Estimates, from a fitted model

Columns: ML-estimated zero-frequency dielectric constant; ML-estimated highest Raman-active frequency [THz]
Sb0.15Bi0.85SBr is 50 8.96
CoTeCrO6 is 13 24.1
chlorine pentafluoride is 4.1 26.3
Mg0.8Be0.2O is 10 20.5
K2Cu3O(SeO4)3 is 7.6 27.5
Ce2Sr2Tb2Co4O15 is 21 20.8
Ca3SrTa2O9 is 21 24.7
PbZr0.84Ti0.16O3 is 110 23.2
Sr4LaB3Se10 is 12 23.4
LaMg6Co2RuO12 is 13 22.3
Sr3Ta2ZnO9 is 32 25.3
RbEr3I10 is 6.9 5.16
Sr3V2CuO9 (P-3m1) is 14 26.9
Ni5Ta3.06Nb0.94O15 is 18 25.6
Te0.8Se0.2O2 is 20 24.4
BaMg2MoO6 is 17 25.0